Estimates for ideal, clean interfaces

DyH2(110) covered by Hf3Ge2(110) by surrogate r2SCAN+rVV10 -> work per unit area to separate the interface into two free surfaces 2.53 J/m^2
P-6m2 NbN(10-10) on R-3m RbLuSe2(10-11) by surrogate r2SCAN+rVV10 (remark: this method failed a lab check: work of separation) -> work per unit area to separate the interface into two free surfaces 0.33 J/m^2
TlAlF4(001) covered by LaNi2(100) by surrogate r2SCAN+rVV10 (remark: this method failed a lab check: work of separation) -> work per unit area to separate the interface into two free surfaces 1.85 J/m^2
Tl2PtCl6(100) covered by Ti5Se4(110) by surrogate r2SCAN+rVV10 (remark: this method failed a lab check: work of separation) -> work per unit area to separate the interface into two free surfaces 0.56 J/m^2
Ce(001) on TiAl-ended Ti3AlN(001) (antiperovskite structure) by surrogate r2SCAN+rVV10 (remark: this method has passed no lab check, and failed one on pairs that react) -> reversible work per unit area to separate the interface into two free surfaces 2.37 J/m^2
La2Zr2O7(110) covered by LaMg(110) by surrogate r2SCAN+rVV10 (remark: this method failed a lab check: work of separation) -> work per unit area to separate the interface into two free surfaces 1.2 J/m^2
Pna21 MgSiN2(010) on Pnma LaAsTe(001) by surrogate r2SCAN+rVV10 -> work per unit area to separate the interface into two free surfaces 0.93 J/m^2
Fm-3m Pt(100) on P6/mmm TaB2(10-12) by surrogate r2SCAN+rVV10 -> work per unit area to separate the interface into two free surfaces 5.26 J/m^2
NiSb(10-10) covered by Nb5N6(10-10) by surrogate r2SCAN+rVV10 -> work per unit area to separate the interface into two free surfaces 1.83 J/m^2
Pd4S(100) covered by NdB6(111) by surrogate r2SCAN+rVV10 -> work per unit area to separate the interface into two free surfaces 3.14 J/m^2
CsAgO(100) covered by Pd7Se4(110) by surrogate r2SCAN+rVV10 (remark: this method failed a lab check: work of separation) -> work per unit area to separate the interface into two free surfaces 0.67 J/m^2
Pd20Te7(11-20) covered by ScPd3(100) by surrogate r2SCAN+rVV10 -> work per unit area to separate the interface into two free surfaces 3.14 J/m^2